Estimates, from a fitted model

# ML-estimated formation enthalpy per atom [eV/atom]; ML-estimated Debye temperature [K]
YGe3: -0.53 326
CoY2O4: -3.14 460
Sn2BrF3: -1.95 151
Cs2Nd5Ga3O13: -3.04 373
O3Ga: -1.22 522
AlC2: 0.19 651
CaSe2: -1.49 267
KBi2Br7: -1.00 111
In2GeTe4: -0.31 163
LiBBr4: -1.03 136
Ag6Mo2HO7F3: -1.25 169
YbMo6S11: -1.06 341
Cd6SbTe3RhSe7: -0.48 175
GaPb: 0.01 142
Si0.15Sn2.85N4: -0.04 493
Cu3S (Pm-3m): -0.13 279
Ca9Sn3N2: -0.88 328
In2Te3O9 (P-1): -1.40 263
AlSeCl (P2_1/c): -1.41 184
CaNd6Sn2S14: -1.89 287
SbS: -0.27 202
NbMo8: -0.06 441
I6STl2: -0.24 102
Ta2S3O14: -2.03 362